Machine-learning estimates, not calculations

Fm-3m LaSb(100) on Fm-3m Al(100) by ML-predicted r²SCAN+rVV10 → work of separation (WoS) 1.12 J/m^2
SrY₂O₄ (001) (Pnma)/Tl₂PtCl₆ (110) (Fm3̄m) interface by ML-predicted r²SCAN+rVV10 → work of separation (WoS) 0.66 J/m^2
SiGe (110) (F4̄3m)/TmOI (001) (P4/nmm) interface by ML-predicted r²SCAN+rVV10 → work of separation (WoS) 0.3 J/m^2
Rh (001) coating on anti-CdI2-type Ta₂C (011̄2) by ML-predicted r²SCAN+rVV10 (remark: this method has passed no lab check, and failed one on pairs that react) → interfacial cleavage energy 5.01 J/m^2
Ti₃AlC (100) (Pm3̄m)/TlF (100) (Pbcm) interface by ML-predicted r²SCAN+rVV10 (remark: this method failed a lab check: work of separation) → work of separation (WoS) 0.6 J/m^2
LiPd (0001) (P6̄m2)/Ta₃Al₂C (100) (P4₁32) interface by ML-predicted r²SCAN+rVV10 → work of separation (WoS) 3.57 J/m^2
Ti₂GaC (0001) (P6₃/mmc)/AlGaN₂ (100) (Pmc2₁) [wurtzite (11-20)] interface by ML-predicted r²SCAN+rVV10 (remark: this method failed a lab check: work of separation) → work of separation (WoS) 3.65 J/m^2
Cmc21 Bi2SiO5(100) on F-43m CuBr(110) by ML-predicted r²SCAN+rVV10 → work of separation (WoS) 0.77 J/m^2
CdSiAs₂ (110) (I4̄2d)/CaMg₂Sb₂ (0001) (P3̄m1) interface by ML-predicted r²SCAN+rVV10 → work of separation (WoS) 0.66 J/m^2
Pca21 ZrO2(100) on Pm-3m Sr3BiN(110) by ML-predicted r²SCAN+rVV10 → work of separation (WoS) 0.86 J/m^2
MgO (100) (Fm3̄m)/Pr₂O₂S (0001) (P3̄m1) interface by ML-predicted r²SCAN+rVV10 → work of separation (WoS) 0.59 J/m^2
MgPd (100) (Pm3̄m)/NbB (010) (Cmcm) interface by ML-predicted r²SCAN+rVV10 → work of separation (WoS) 4.87 J/m^2